Rough figures, taken from calculations and perturbed at random.

The work of separation (WoS) for a cubic LaSb (100)/C15 YRh2 (100) stack, according to approximate r2SCAN+rVV10, is about 2.3 J/m².
The approximate HSE06 functional places the solute segregation energy ΔE_seg referenced to a bulk-like site in Ge for substitutional Zn on Ge or Si sites at the Ge/Si(001) interface (1.69×10¹⁴ per cm²) at 0.08 eV.
For a system consisting of substitutional Bi on the As site at the Al0.5Ga0.5As/GaAs(001) interface (0.78×10¹⁴ per cm²), the approximate r2SCAN shift in band alignment of Al0.5Ga0.5As with respect to GaAs is about 0.00 eV.
Going by approximate LDA (Quantum ESPRESSO, on a learned potential's structure), the ΔE_seg per defect for a (11-23) ruthenium grain boundary with sulfur in interstice 2 and the host atom removed from the spacious site should be -2.99 eV.
Our approximate HSE06 estimate of the complex binding energy for (C_{B}-O_{N})⁰ from C_{B}⁻ + O_{N}⁺ (> 0 is attractive) for C on B's site next to O on N's site in BN (F-43m) is about 2.73 eV.
